Estimated by a model fitted to DFT

crystal  system  theory  result
zinc blende GaSb  Hf diffusing interstitially, doubly positive  surrogate r2SCAN  migration barrier 1.42 eV
3C-SiC  defect pair of Cd on the C site and Sr on the Si site (Cd_C–Sr_Si)  surrogate HSE06  pair binding energy for neutral pair from neutral constituents (energy cost of separating the pair) 2.9 eV